the Ta₂Ni/InGaAs₂(001) interface was studied in ML-r²SCAN with HSE06 band edges (remark: this method failed a lab check), where its Schottky barrier height for electrons equals 0.02 eV. Within ML-DFT-r2SCAN, Hf2MgC3 in Cmmm is found to have a shear modulus of elasticity of 127 GPa. Au2Pb on BP(001) was studied in ML-r²SCAN with HSE06 band edges (remark: this method failed a lab check), where its Schottky barrier height for electrons equals 1.16 eV. Within ML-r²SCAN+rVV10, a Mn₂TiO(SeO₃)₂ClF(001) slab in P2₁, #4 is found to have an ionisation energy of 6.35 eV. glassy Co₇₂Nb₇P₂₁ was studied in ML-DFT-r2SCAN (remark: a learned potential made the glass), where its ΔE_f equals -0.17 eV atom⁻¹. GaAs₀.₈₇₅P₀.₁₂₅/AlAs grown on InP(001) was studied in ML-HSE06 with spin–orbit coupling (remark: this method failed a lab check), where its conduction band offset of the second layer with respect to the first layer equals 0.31 eV. Within ML-r²SCAN+rVV10, (HfO₂)₀.₅₉₂(La₂O₃)₀.₂₅₄(Ta₂O₅)₀.₁₅₅ glass (remark: a learned potential made the glass) is found to have an elastic modulus (E) of 106 GPa. the interface between Zn(0001) and γ-LiAlO2-type LiAlO₂(100) was studied in ML-r²SCAN+rVV10 (remark: this method failed a lab check), where its reversible work per unit area to separate the interface into two free surfaces equals 0.40 J/m^2. Within ML-HSE06 with spin–orbit coupling, In₀.₁₂₅Al₀.₃₁₂₅Ga₀.₅₆₂₅N/Al₀.₄₃₇₅Ga₀.₅₆₂₅N grown on Al₀.₇₅Ga₀.₂₅N(0001) (remark: this method failed a lab check) is found to have a conduction band offset of the second layer with respect to the first layer of 0.59 eV. Cr₅Pt₂P in I4₁/amd, #141 was studied in ML-DFT-PBEsol, where its formation enthalpy equals -0.17 eV atom⁻¹. HfV on amorphous HfO2 was studied in ML-DFT-r2SCAN (remark: a learned potential made the glass), where its rigid work of separation equals 3.90 J/m^2. Within an ML model of the study of adsorption in HSE06+D4 (starting from r²SCAN+rVV10's structures), a C₁₈H₁₃Br(11-1) slab in P-1, #2 is found to have an energy of adsorption of sulfur from D4-corrected HSE06 of 0.42 eV. glassy La₅₆Ti₄₄ was studied in ML-DFT-r2SCAN (remark: a learned potential made the glass; the modulus is about 15% above a fully relaxed glass's), where its elastic modulus (E) equals 33.3 GPa. The (0001) surface of Ir6Sn5Bi in P-62m was studied in ML-DFT-r2SCAN, where its γ_surf equals 1.28 J/m^2. Rh₃Zr₃VSb₂ in P-62m, #189 was studied in ML-DFT-r2SCAN, where its estimated electronic band gap equals 0.00 eV. An Al_Si center in Cd₂Si₂As₃P in C2, #5 was studied in ML-DFT-HSE06 (remark: further charges may be stable), where its (0/-) acceptor level above the valence band equals 0.02 eV.